ML estimates:

Ba7SrIn2Sn2Ge6Se7 [P23] by ML-r2SCAN meta-GGA (remark: without LO-TO splitting) -> highest phonon wavenumber at q = 0 (without LO–TO splitting) 239 cm^-1
Ba2Ca2PuZrSe8 [P-1] by ML-r2SCAN meta-GGA (remark: without LO-TO splitting) -> highest phonon wavenumber at q = 0 (without LO–TO splitting) 246 cm^-1
CaScAsP [F-43m] by ML-HSE06+D3 (remark: without LO-TO splitting) -> highest phonon wavenumber at q = 0 (without LO–TO splitting) 299 cm^-1
LiBN2H6 [P21/c] by ML-r2SCAN meta-GGA (remark: without LO-TO splitting) -> highest phonon wavenumber at q = 0 (without LO–TO splitting) 3461 cm^-1
CsGaTe2 [C2/m] by ML-r2SCAN+rVV10 (remark: without LO-TO splitting) -> highest phonon wavenumber at q = 0 (without LO–TO splitting) 240 cm^-1
Y2Cu2In [Cmmm] by ML-r2SCAN meta-GGA (remark: without LO-TO splitting) -> highest phonon wavenumber at q = 0 (without LO–TO splitting) 201 cm^-1
MgNb2O6 [P42/mnm] by ML-r2SCAN meta-GGA (remark: without LO-TO splitting) -> highest phonon wavenumber at q = 0 (without LO–TO splitting) 855 cm^-1
Rb2SiP4O13 [Fdd2] by ML-r2SCAN meta-GGA (remark: without LO-TO splitting) -> highest phonon wavenumber at q = 0 (without LO–TO splitting) 1304 cm^-1